Within ML-r²SCAN, Ca$_{2}$Y$_{2}$Sc$_{2}$CuAuO$_{9}$ in P$\bar{6}$m2, No. 187 is found to have an orientation-averaged linear expansion coefficient α(300 K) of 6.1 ppm/°C. Within ML-r²SCAN, Fe$_{2}$Ga$_{3}$Sn in Fd$\bar{3}$m, No. 227 is found to have an orientation-averaged linear expansion coefficient α(300 K) of 17.3 ppm/°C. Ba4N2HBr in R-3m was studied in ML-r²SCAN, where its orientation-averaged linear expansion coefficient α(300 K) equals 20.5 ppm/°C. Na$_{2}$Zn$_{3}$ in Immm, No. 71 was studied in ML-r²SCAN, where its orientation-averaged linear expansion coefficient α(300 K) equals 31.1 ppm/°C. Within ML-r²SCAN, ZnIr$_{2}$S$_{4}$ in Fd$\bar{3}$m, No. 227 is found to have an orientation-averaged linear expansion coefficient α(300 K) of 6.1 ppm/°C. Within ML-r2SCAN+rVV10, Si2Te5 in I4/m is found to have an orientation-averaged linear expansion coefficient α(300 K) of 14.7 ppm/°C. Within ML-r²SCAN, LiMgAlP2 in P-1 is found to have an orientation-averaged linear expansion coefficient α(300 K) of 12.2 ppm/°C. Within ML-r²SCAN, Sc$_{4}$C$_{3}$ in I$\bar{4}$3d, No. 220 is found to have an orientation-averaged linear expansion coefficient α(300 K) of 8.9 ppm/°C. Within ML-r²SCAN, Ag2CdSnSe4 in P3 is found to have an orientation-averaged linear expansion coefficient α(300 K) of 5.6 ppm/°C. ordered Bi$_{2}$Te$_{1.5}$Se$_{1.5}$ in P$\bar{4}$2m, No. 111 was studied in ML-r²SCAN, where its orientation-averaged linear expansion coefficient α(300 K) equals 16.2 ppm/°C. Within ML-r2SCAN, quasi-harmonic to first order, PdIrVO$_{6}$ in P$\bar{3}$1c, No. 163 is found to have an average linear CTE at 300 K (r2SCAN) of 7.3 ppm/°C. Within ML-r2SCAN, quasi-harmonic to first order, La$_{6}$Hf$_{4}$Mn$_{2}$O$_{21}$ in P$\bar{1}$, No. 2 is found to have an average linear CTE at 300 K (r2SCAN) of 7.4 ppm/°C.